Machine-learning estimates, not calculations

SiGe (F-43m), interstitial Co in charge state +3, ordered zinc-blende | ML-estimated r2SCAN | rate-limiting migration barrier: 1.01 eV
silicon, Ga on interstitial sites with charge -1 | ML-estimated HSE06 | energy barrier for diffusion (excluding formation): 0.96 eV
ZnTe, Pt interstitial in the +1 charge state, zinc-blende | ML-estimated r2SCAN | energy barrier for diffusion (excluding formation): 0.41 eV
ZnS, diffusing W interstitials with charge +1, zinc-blende | estimated HSE06 | migration enthalpy: 1.15 eV
Si2N2O (Cmc21), interstitially diffusing F carrying total charge +1, orthorhombic | ML-estimated r2SCAN | hopping barrier for long-range diffusion: 1.38 eV
3C-SiC, Lu(i)^+3 | ML-HSE06 | long-range migration barrier: 2.81 eV
wurtzite AlN, diffusing Si interstitials carrying total charge +2 | ML-predicted r2SCAN | rate-limiting migration barrier: 1.36 eV
InP, diffusing Cd interstitials in the 0 charge state, zinc-blende | surrogate HSE06 | migration barrier: 0.87 eV
rutile TiO2, interstitial Sb atom with charge +3 | ML-estimated r2SCAN | hopping barrier for long-range diffusion: 1.56 eV
BAs, Cu(i)^-1, zinc-blende | ML-estimated HSE06 | migration energy: 1.28 eV
La2O3, Ta atom at an interstitial site with charge +5, hexagonal | ML-predicted r2SCAN | migration barrier: 1.79 eV
YOF (R-3m), Ti_int [+1], rhombohedral | estimated HSE06 | migration energy: 1.84 eV